Approximate values: calculated results with some random noise added.

The approximate HSE06 number for the complex binding energy for neutral pair from neutral constituents (positive means attraction) of the vacancy-Mg pair (V_O–Mg_Hf) in ordered Hf0.5Zr0.5O2 (Pc, monoclinic, an ordered alloy) (remark: the host may rearrange around Mg_Hf(0)) is about 7.10 eV.
For the Si-Si pair (Si_Y–Si_Y) in cubic yttrium oxide (Ia-3, cubic) (remark: the host may rearrange around Si_Y–Si_Y(0)), the metastable (+1/0) defect level below the bottom of the conduction band expected from approximate HSE06 is 1.89 eV.
What does approximate HSE06 give for the complex binding energy for Fermi energy at mid-gap (positive means attraction) of the H-Ga pair (H_i–Ga_Ti) in rutile (titanium dioxide) (remark: sensitive to the host's soft mode)? -0.11 eV.
Modelling the HfSiO4(100)/MgH2(110) heterointerface with approximate r2SCAN+rVV10 with HSE06 band edges, one finds that the conduction band step from MgH2 to HfSiO4 is about -0.31 eV.
Result for the W-Ga pair (W_Hf–Ga_Hf) in ordered Hf0.5Zr0.5O2 (Pc, monoclinic, an ordered alloy) (remark: some electrons of Ga_Hf–W_Hf(-4) may be the host's own; a level of Ga_Hf–W_Hf may be missing), approximate HSE06 level, metastable (-3/-4) defect level below the bottom of the conduction band: 0.68 eV.
Our approximate r2SCAN estimate of the migration energy barrier along the [0 0 1] direction for C migration by the vacancy mechanism in Si2N2O (Cmc21, orthorhombic, on N's site, paired with a vacancy of N, charge 0) is about 5.04 eV.
The work of separation (WoS) obtained with approximate r2SCAN+rVV10 for R-3m KDyS2(10-14) on Pm-3m CsBr(110) is about 0.07 J/m2.
